# Predictions of a model fitted to DFT (not simulated directly)

We ran ML-DFT (r2SCAN) on RbTlW2O8 [P-3m1, No. 164] and found that its mdh* is 11.7 m_0.
When KCa2Cr2F11 [I4/mmm] is calculated with ML-r²SCAN+U, the mdh* is 21.1 m_0.
When FeMnI3 [P2_1/c, No. 14] is calculated with ML-r²SCAN+U+rVV10, the mdh* is 4.8 m_0.
We ran ML-DFT (r2SCAN) on BaHoCuS3 [Cmcm, No. 63] and found that its mdh* is 1.15 m_0.